* amorphous Zr65Fe35 oxynitride with 50% N: ML-r2SCAN+rVV10 (remark: a learned potential made the glass) mass density (ρ) 5.57 g/cc
* 39.9Y2O3·60.1SrO glass: ML-r2SCAN+rVV10 (remark: a learned potential made the glass) mass density (ρ) 4.72 g/cc
* amorphous Se47Al27B26 oxide: ML-r2SCAN+rVV10 (remark: a learned potential made the glass) mass density (ρ) 3.38 g/cc
* amorphous Ge42Si9S34Se15: ML-r2SCAN+rVV10 (remark: a learned potential made the glass) mass density (ρ) 3.72 g/cc
* 80.4TiO2·13.8ZrO2·5.8Al2O3 glass: ML-r2SCAN+rVV10 (remark: a learned potential made the glass) mass density (ρ) 4.10 g/cc
* 33.3Y2O3·66.7HfO2 glass: ML-r2SCAN+rVV10 (remark: a learned potential made the glass) mass density (ρ) 7.37 g/cc
* Si0.51Y0.19Mg0.18Al0.12O0.343N0.881 glass: ML-r2SCAN+rVV10 (remark: a learned potential made the glass) mass density (ρ) 3.51 g/cc
* (ZrO2)0.61(GeO2)0.39 glass: ML-r2SCAN+rVV10 (remark: a learned potential made the glass) mass density (ρ) 5.00 g/cc